| Compound | Space group | Functional | Cohesive energy with SOC [eV atom⁻¹] |
|---|---|---|---|
| tetragonal TaZr2B2 | #127 | ML-DFT (r2SCAN) | 6.84 |